Surrogate-model predictions for possibly hypothetical materials (not calculations):

Task: estimate the ML-r²SCAN result for trigonal K4Y3ScSe2S6 (space group P3, No. 143).
Answer: effective e33 along the optimum direction 0.13 C/m²

Q: What does ML-r²SCAN give for monoclinic Y2Ag2SeS3 (space group Cm, No. 8)?
A: The vibrational free energy at 100 K is 22.3 meV atom⁻¹.

Task: estimate the ML-r²SCAN result for tetragonal Pd2InGa (space group P4/mmm, No. 123).
Answer: daylight transmittance of a 10 nm film 34.1 %

Task: estimate the ML-r²SCAN result for monoclinic V2Ir2Cr (space group C2/m, No. 12).
Answer: root-mean-square Fermi velocity 2.67 ×10⁵ m/s

Task: estimate the ML-r²SCAN result for monoclinic La6AuTe5 (space group C2/m, No. 12).
Answer: vm 2.22 km s⁻¹

Task: estimate the ML-r2SCAN shifted to the HSE06 gap result for Sr2Al2Ge2P2H3 (space group P-1).
Answer: direct-transition absorption coefficient α(589 nm) 1.1 per μm

Q: What does ML-r²SCAN give for orthorhombic Ag2Ru (space group Cmc2_1, No. 36)?
A: The unscreened free-electron (Drude) plasma energy is 4.74 eV.

Task: estimate the ML-r2SCAN+rVV10 result for titanium nitride (001) in contact with γ-LiAlO2-structured lithium aluminate (100) (remark: this method failed a lab check).
Answer: interfacial work of adhesion (bounded above by 2γ of the metal) 0.72 J m⁻²

Q: What does ML-r2SCAN+rVV10 give for Ca12H18N8O6 (space group P-1)?
A: The energy spacing of the two uppermost valence bands is 0.023 eV.

Task: estimate the ML-HSE06 result for the (111) surface of CaCSiO5 (space group C2/c) (from the bulk band edges).
Answer: EA 0.67 eV

Task: estimate the ML-r2SCAN with HSE06's shift result for 98ZrO2–2La2O3 glass (mol%) (remark: a learned potential made the glass; this method failed a lab check).
Answer: n(633 nm) 2.198

Q: What does ML-r²SCAN give for orthorhombic La3PtGa3 (space group Imm2, No. 44)?
A: The −ε1/ε2 at 633 nm is 0.12.